Output of a DFT surrogate for real and hypothetical materials (not simulated directly).

## Y$_6$Ge$_3$TeS$_2$ in C2/m, single Ge ↔ Y site swap, charge: 0
ML-DFT (r2SCAN) results
antisite pair formation energy (nearby sites): 7.4 eV